# Properties predicted by machine learning for possibly hypothetical materials (not calculations)

| crystal | space group | case | functional | result |
|---|---|---|---|---|
| As2Hf3ZnZr3 | P-62m, hexagonal | - | ML-r²SCAN | ε″ (interband, 3 eV) 13 |
| CrO2F2 | Cmcm | - | ML-r²SCAN+rVV10 | bulk modulus 21 GPa |
| U2InAsH2Se6 | P21 | - | ML-r²SCAN+rVV10 and r²SCAN | highest longitudinal-optic (LO) polar mode frequency 1788 cm^-1 |
| SnZn2Zr2 | P4/mbm, tetragonal | - | ML-r²SCAN | ε″ (interband, 1 eV) 36 |
| SnAs2Se3S3 | R3 | at 300 K | ML-r²SCAN+rVV10 | four-phonon share of heat-carrying phonon scattering in per cent 8 |
| Ag3Ca2PtSi4 | Fmmm, orthorhombic | - | ML-r²SCAN | ε″ (interband, 0.5 eV) 60 |
| rhombohedral BaTiF6 (11-20)/hexagonal MoS2 (0001) heterostructure | - | - | ML-r²SCAN+rVV10 with HSE06 band edges | electron barrier from the substrate into the film 0.3 eV |
| BaF6Ti | R-3m, rhombohedral | - | ML-r²SCAN | hydrostatic pressure coefficient of the energy gap 5 meV/GPa |